Wherever a method is named below, the value is a machine-learned estimate of what it would give, not a calculation or measurement. Some random noise has been added.

Based on ML-DFT-r2SCAN, the relaxed separation work (lower of the values for leaving the impurity on the film or on the substrate) for Mo(110) deposited over 1.8 atoms/nm² of F on pseudobrookite-type Ta3N5(110) (remark: not checked against measurements) is estimated at 2.0 J/m².
Density functional theory with ML-DFT-r2SCAN puts the dopant segregation energy for the N-on-Ge substitution at the interface that Ge(111) forms with Pt2Ge (Fe2P type) (remark: an idealized interface) at -0.63 eV.
System: CuAu(101) in contact with rock salt-type NaF(001) across an interface containing 0.35 ML of N (remark: this method failed a lab check: a work of adhesion's change between two substrates); functional: ML-r2SCAN+rVV10; relaxed work of separation: 0.4 J/m².
What does ML-DFT-r2SCAN give for the work of separation (relaxed separated slabs minus the joined interface, per unit area, with the impurity on its preferred side) of Be(0001) bonded to rhombohedral MoB2-type MoB2(10-14) with 1.3e15 atoms/cm² of Si in between (remark: not checked against measurements)? about 1.1 J/m².
The ML-DFT-HSE06 result for the association energy (positive if bound) for neutral defects of Scᵢ-Sn_{Ga} in zinc blende GaSb (F4̄3m) is 0.1 eV.
Checked the ML-DFT-HSE06 binding energy E_b (neutral pair from neutral constituents, isolated defects minus complex) for the Sb_As–Al_Ga complex in CuAu-type In0.5Ga0.5As (compositionally ordered alloy) and got 0.3 eV.
For reference, the ML-DFT-r2SCAN relaxed separation energy per unit area for Os(0001) on wurtzite-type BeO(11-20) with 12.3 Cl atoms per square nanometre trapped beneath the film (remark: not checked against measurements) is about 0.1 J/m².
According to ML-DFT-HSE06, the incremental interstitial binding energy for the defect in diamond cubic Si (Fd-3m) made by adding interstitial Sc to a vacancy decorated with four Bi on adjacent substitutional sites (remark: all defects neutral) equals 0.6 eV.
[ML-DFT-HSE06] The binding energy (positive if they attract) (between neutral defects) for a Mo_i-As_O pair in cubic yttrium sesquioxide (Ia-3, No. 206) is about 3.9 eV.
